Within ML-DFT-r2SCAN, Ta3VC4 (space group R-3m) is found to have a G of 224 GPa.
K9Na2CuS6 (space group P-1) was studied in ML-DFT-r2SCAN, where its formation enthalpy equals -1.17 eV per atom.
Within ML-r2SCAN with HSE06 band edges, vanadium incorporated on the Ti sublattice in TiGeO4 (space group Cmmm) (remark: further charges may be stable) is found to have a donor level (1+/0) above E_v of 1.58 eV.
the Y4Zn21SnGe4 (210) surface (space group P4/mbm) was studied in ML-DFT-r2SCAN, where its specific surface energy equals 0.98 J/m2.
Within ML-r2SCAN+rVV10, without spin-orbit coupling, over all directions, LiYS2 (space group R-3m) is found to have an effective mass of electrons of 0.51 m0.
Ru3RhAl4 (space group P4/mmm) was studied in ML-DFT-r2SCAN, where its formation enthalpy equals -0.83 eV per atom.
Sr2P2S6 (space group P21/c) was studied in ML-DFT-r2SCAN, where its low-frequency dielectric constant equals 8.5.
WCo3Al2 (space group P4/mmm) was studied in ML-DFT-r2SCAN, where its G equals 130 GPa.
Within ML-DFT-r2SCAN, Ge3AtO6 (space group R-3) is found to have a formation enthalpy of -1.40 eV per atom.
Within ML-DFT-HSE06, HfO2F2 (space group P41212) is found to have a predicted band-gap energy of 6.08 eV.
RbIn(TeO3)2 (space group Pnma) was studied in ML-DFT-r2SCAN, where its effective mass (holes) equals 2.55 m0.
Within ML-r2SCAN+rVV10, C16H32CuN14O6 (space group P-1) is found to have a G of 6.2 GPa.
Within ML-r2SCAN+rVV10, amorphous N56Al28Ti16 oxide (remark: a learned potential made the glass) is found to have a material density of 3.28 g/cc.
Within ML-r2SCAN+U and HSE06, CaMn2As2 (space group I4/mmm) is found to have a low-frequency dielectric constant of 24.6.
Within ML-DFT-r2SCAN, CIF3 (space group Cmc21) is found to have a clamped-ion permittivity ε_∞ computed with the r2SCAN functional of 2.45.
Within ML-DFT-r2SCAN, the Ba5Y7Se10 (0001) surface (space group R-3m) is found to have a specific surface energy of 0.59 J/m2.
Within ML-DFT-r2SCAN, the dilute limit of Sn doping in Pt (platinum) is found to have a heat of solution ΔH_sol from the pure element of -1.45 eV.
the Cs3RbK2F6 (31-2) surface (space group C2/m) (from the bulk band edges) was studied in ML-DFT-HSE06, where its valence band maximum below the vacuum level equals 6.82 eV.
Within ML-r2SCAN+rVV10, amorphous Al89Nb11 oxide (remark: a learned potential made the glass) is found to have a formation energy E_f of -3.18 eV per atom.
Within ML-DFT-r2SCAN, AgGa3P2S2 (space group P-4m2) is found to have a G of 33.8 GPa.
Within ML-DFT-r2SCAN, a neutral vacancy on the O sublattice in BiMnO4 (space group I41md) (O-rich regime) is found to have a defect formation enthalpy ΔH_f of 1.31 eV.
Within ML-DFT-r2SCAN, the ScAl(AsO4)2 (100) surface (space group I-4m2) (from the bulk band edges) is found to have a valence band maximum below the vacuum level of 8.45 eV.
Within ML-DFT-r2SCAN, AgAlTeS (space group I212121) is found to have a clamped-ion permittivity ε_∞ computed with the r2SCAN functional of 6.51.
PdBrCl (space group P1) was studied in ML-r2SCAN+rVV10, where its effective mass (holes) equals 2.19 m0.